Read every value below as a machine-learned estimate of what the stated method would give, not as a calculation or measurement. Some random noise has been added.

Here the separation energy per unit area (after relaxation, impurity kept on the side that minimizes the energy) for platinum(001) in contact with Hf-terminated orthorhombic perovskite-type strontium hafnate (010) across an interface containing H at 10.5 atoms per nm² (remark: not checked against measurements) is given by ML-estimated r²SCAN as about 0.5 J/m^2.
System: an overlayer of cadmium(0001) on V-terminated aluminium diboride-type vanadium diboride (0001) with Cl at a dose of 7.4e14 cm^-2 at the buried interface (remark: not checked against measurements); functional: ML-estimated r²SCAN; work of separation: 0.17 J/m^2.
This section concerns a cluster of one Te substituted next to a vacancy in diamond-cubic germanium with interstitial F attached, whose neutral-interstitial binding energy in ML-estimated HSE is 1.5 eV.
For the binding energy (positive if they attract) (between neutral defects) for S_i-W_i in CuAu-type InGaAs2 (long-range-ordered alloy), the ML-estimated HSE value is 1.1 eV.
For reference, the ML-estimated HSE binding energy of the complex (neutral pair from neutral constituents, positive means attraction) for the (P_Si–S_Ge) defect complex in zinc-blende GeSi (compositionally ordered alloy) is 1.3 eV.
ML-estimated HSE puts the association energy (energy released on pairing) for neutral pair from neutral constituents for the complex formed by hafnium at an interstitial site and manganese at an interstitial site (Hf_i–Mn_i) in zinc-blende Si0.5Ge0.5 (ordered alloy phase) at about 1.34 eV.
